Surrogate-model predictions

ML-predicted HSE06 predicts that a single Mg atom replacing Si in the first coordination shell of an interstitial O atom in α-quartz SiO2 has a binding energy at E_F = the valence band's top of 2.57 eV.
ML-predicted HSE06 gives substitutional Lu on the Zr sublattice beside substitutional Ca on the Zr sublattice in monoclinic ZrO2 a binding energy (positive if they attract) (Fermi level at the conduction band's bottom) of -0.31 eV.
surrogate HSE06 gives a N atom at an interstitial site beside a F interstitial in zinc-blende SiGe (space group F-43m) (an ordered alloy) a E_B (neutral) of 1.58 eV.
ML-HSE06 predicts that the C_O substitutional defect with substitutional Cl on the O site as its nearest neighbour in MgO (space group Fm-3m) has a binding energy (positive if they attract) (C_O(-2) + Cl_O(+1) → C_O–Cl_O(-1)) of 1.39 eV.